Estimates, from a fitted model

# ML-estimated volume modulus [GPa]; ML-estimated heat of formation [eV/atom]; ML-estimated Debye temperature [K]; ML-estimated modulus of elasticity [GPa]; ML-estimated volume per atom [Å³]
Mn<sub>2</sub>Sm<sub>2</sub>O<sub>7</sub>: 198, -2.89, 528, 240, 11.4
NdMn<sub>2</sub>Bi<sub>2</sub>: 46.6, -0.43, 184, 62, 27
Tb<sub>3</sub>Fe<sub>2</sub>Ge<sub>4</sub>: 99, -0.71, 313, 140, 19.1
S<sub>2</sub>SiO<sub>4</sub>: 25.3, -1.73, 369, 52, 14.7
MgAl<sub>12</sub>As<sub>2</sub>: 73, -0.14, 390, 90, 18.2
CeNi<sub>6</sub>: 155, -0.27, 368, 180, 13.3
RbAs<sub>2</sub>F<sub>9</sub>: 12.3, -2.37, 180, 18, 15.9
Hg<sub>2</sub>Re<sub>2</sub>O<sub>7</sub>: 146, -1.29, 288, 150, 13.3
Rb3In2I9: 10.8, -1.09, 103, 14, 44
EuPd<sub>0.75</sub>Pt<sub>2.25</sub>Si<sub>0.32</sub>: 148, -0.84, 217, 150, 18.1
Rb<sub>4</sub>BW<sub>2</sub>F<sub>15</sub>: 24.3, -2.92, 212, 31, 16.7
Na<sub>2</sub>FeSeO<sub>4</sub>F<sub>3</sub> (space group #11): 46.2, -1.90, 350, 59, 13.3
SrIr<sub>2</sub>W<sub>2</sub>O<sub>8</sub>: 107, -1.83, 280, 110, 13.7
Cs<sub>4</sub>Be<sub>3</sub>S<sub>5</sub> (space group #15): 23.9, -1.35, 201, 33, 28
LaMn0.85Ga0.15O3: 144, -2.98, 427, 160, 12.2
LaCu1.0625Ag0.1875As2: 87, -0.86, 286, 100, 21
ReP<sub>3</sub>: 187, -0.43, 539, 300, 15.2
WNi: 271, -0.04, 401, 330, 13.2
Ni<sub>3</sub>BO<sub>5</sub>: 192, -1.66, 565, 200, 8.9
Ni<sub>0.58</sub>Te<sub>2</sub>Au<sub>0.42</sub>: 53, -0.16, 194, 65, 24
N<sub>0.01</sub>C<sub>0.99</sub>: 376, -0.02, 1974, 900, 6.1
LiCa<sub>4</sub>B<sub>3</sub>N<sub>5.4</sub>P<sub>0.6</sub>: 81, -1.24, 532, 120, 13.6
Fe<sub>3</sub>SbTe<sub>6</sub>: 43.1, -0.18, 210, 66, 24
TlV<sub>2</sub>Br<sub>3</sub>O<sub>13</sub>: 28.3, -0.79, 239, 41, 15.3
Ni2Mo3C0.4N0.6: 342, -0.18, 506, 350, 12.1
Ge<sub>0.76</sub>Sn<sub>0.24</sub>: 68, 0.02, 305, 90, 25
YFeTeS<sub>6</sub>: 42.1, -0.82, 273, 59, 22
Eu7Pd3 (space group P63mc): 29.2, -0.56, 145, 32, 33
CoPRh: 216, -0.63, 401, 220, 11.9
CeDy<sub>6</sub>S<sub>11</sub>: 83, -2.35, 291, 90, 23
ZrNb3: 146, -0.06, 229, 75, 19.2
Li<sub>7</sub>Te<sub>4</sub>: 27.0, -1.16, 267, 44, 23